# Learned estimates of DFT results for real and hypothetical materials (not first-principles results)

ML-r²SCAN with hybrid band edges predicts that amorphous Ga2Sr2O5 on 4H-SiC (remark: a learned potential made the glass; this method failed a lab check) has a conduction band discontinuity (Ga2Sr2O5 minus 4H-SiC) of -0.3 eV. ML-r²SCAN with hybrid band edges gives a film of amorphous Lu0.8Ba0.2O1.4 on silicon (remark: a learned potential made the glass; this method failed a lab check) a conduction band discontinuity (Lu0.8Ba0.2O1.4 minus Si) of 1.6 eV. ML-r²SCAN with hybrid band edges gives a film of amorphous Ta0.8Zr0.2O2.4 on gallium antimonide (remark: a learned potential made the glass; this method failed a lab check) a conduction band discontinuity (Ta0.8Zr0.2O2.4 minus GaSb) of 1.4 eV. ML-r²SCAN with hybrid band edges predicts that amorphous Hf0.9Ca0.1O1.9 on GaN (remark: a learned potential made the glass; this method failed a lab check) has a conduction band discontinuity (Hf0.9Ca0.1O1.9 minus GaN) of 1.9 eV. ML-r²SCAN with hybrid band edges gives a film of amorphous Zr0.7Ca0.3O1.7 on indium arsenide (remark: a learned potential made the glass; this method failed a lab check) a conduction band discontinuity (Zr0.7Ca0.3O1.7 minus InAs) of 3.2 eV. ML-r²SCAN with hybrid band edges gives a film of amorphous Sn0.8La0.2O1.9 on germanium (remark: a learned potential made the glass; this method failed a lab check) a conduction band discontinuity (Sn0.8La0.2O1.9 minus Ge) of -0.1 eV. ML-r²SCAN with hybrid band edges predicts that a film of amorphous Lu0.8In0.2O1.5 on SiGe (remark: a learned potential made the glass; this method failed a lab check) has a conduction band discontinuity (Lu0.8In0.2O1.5 minus SiGe) of 1.2 eV. ML-r²SCAN with hybrid band edges gives a film of amorphous Pr0.6Nd0.4O1.5 on InGaAs2 (remark: a learned potential made the glass; this method failed a lab check; 4f levels left out) a conduction band discontinuity (Pr0.6Nd0.4O1.5 minus InGaAs2) of 2.5 eV. ML-r²SCAN with hybrid band edges gives a film of amorphous Al0.5Ho0.5O0.91N0.39 on gallium nitride (remark: a learned potential made the glass; this method failed a lab check; 4f levels left out) a conduction band discontinuity (Al0.5Ho0.5O0.91N0.39 minus GaN) of 1.4 eV. ML-r²SCAN with hybrid band edges predicts that a film of amorphous Ga0.9Be0.1O1.45 on germanium (remark: a learned potential made the glass; this method failed a lab check) has a conduction band discontinuity (Ga0.9Be0.1O1.45 minus Ge) of 0.5 eV. ML-r²SCAN with hybrid band edges predicts that amorphous Y2O3 on Si (remark: a learned potential made the glass; this method failed a lab check) has a conduction band discontinuity (Y2O3 minus Si) of 1.6 eV. ML-r²SCAN with hybrid band edges predicts that a film of amorphous Sm0.6Ti0.4O1.7 on gallium nitride (remark: a learned potential made the glass; this method failed a lab check; 4f levels left out) has a conduction band discontinuity (Sm0.6Ti0.4O1.7 minus GaN) of 1.3 eV. ML-r²SCAN with hybrid band edges gives amorphous Hf0.7Sn0.3O2 on SiGe3 (remark: a learned potential made the glass; this method failed a lab check) a conduction band discontinuity (Hf0.7Sn0.3O2 minus SiGe3) of 1.2 eV. ML-r²SCAN with hybrid band edges predicts that a film of amorphous Y2Mg2O5 on silicon (remark: a learned potential made the glass; this method failed a lab check) has a conduction band discontinuity (Y2Mg2O5 minus Si) of 1.6 eV. ML-r²SCAN with hybrid band edges predicts that a film of amorphous In0.8Si0.2O1.37N0.15 on gallium nitride (remark: a learned potential made the glass; this method failed a lab check) has a conduction band discontinuity (In0.8Si0.2O1.37N0.15 minus GaN) of -0.9 eV. ML-r²SCAN with hybrid band edges gives a film of amorphous Sc0.7La0.3O1.5 on germanium (remark: a learned potential made the glass; this method failed a lab check) a conduction band discontinuity (Sc0.7La0.3O1.5 minus Ge) of 2.8 eV.